Estimates, from a fitted model

Columns: ML-estimated bulk modulus [GPa]; ML-estimated thermal conductivity [W/(m K)]; ML-estimated volume per atom [Å³ per atom]; ML-estimated Debye temperature [kelvins]; ML-estimated polycrystalline shear modulus [gigapascals]
La₄InAsS₉ 55 0.83 24.2 270 27.1
Ti0.2Zr0.8N0.98 240 53 11.59 600 162
GeO 40 6.4 15.04 380 32.5
Ba₀.₉₂Ni₄Sb₆.₉₃Sn₅.₀₇ 90 15.7 23.2 270 45.0
K₀.₉₄Na₀.₀₆ 3.6 66 72.0 94 1.08
N₀.₀₆Tc₀.₉₄ (P6₃/mmc) 300 32.4 13.87 430 126
CuSi₂O₅ 72 6.4 12.02 490 41.1
K₅HBr₂O₄ 21 0.95 22.4 220 9.4
EuP₃O₉ 57 3.69 13.31 400 34.0
Ti₆N₅ 250 24.8 10.38 770 151
MnBe₂O₄ 190 10.3 8.47 810 110
Hf₇MnO₄ 180 7.1 14.91 330 91
RuP3 170 22.5 15.21 570 117
TmP₀.₉As₀.₁ 100 4.70 22.1 330 62
TaSbPtO6 220 10.7 11.81 440 93
In₀.₈Ni₆.₃₂V₀.₆₁₆W₀.₂₆₄ 190 15.7 11.94 380 77
Ba₃MoNb₀.₉₅Ta₀.₀₅O₈.₅ 69 1.10 15.26 320 38.9
GdAlS₃ 78 1.29 20.4 320 36.0
SrSe2 47 1.75 28.1 230 23.3
MgFe₂Al₉ 100 6.1 15.34 510 60
B₅S₄ 73 31.4 13.13 680 72
Sr0.8Sm0.2Os2 160 7.5 19.17 210 52
Dy₂ZnSe₄ 61 1.86 26.5 220 24.8
InSBr 21 1.79 27.1 170 12.5
Cu₁.₀₅₈₄Ag₀.₀₂₁₆Zn₀.₉₃As₀.₉₉ 80 6.3 16.14 250 29.5
Na2Zr3Rh 50 16.7 24.2 220 20.1
Te0.05RhS1.95 120 5.5 15.76 340 48.4
Ni₄Sn₂Sb₁₀ 80 17.7 22.7 240 40.5
Ti₄N₃ 240 22.1 10.80 720 140
Nb₀.₁₇Si₂Mo₀.₈₃ 210 22.9 13.64 730 168
Li₂PdPb₂ 49 21.0 19.81 170 16.8
Ho₂Ti₄CN₆ 220 12.1 10.93 640 148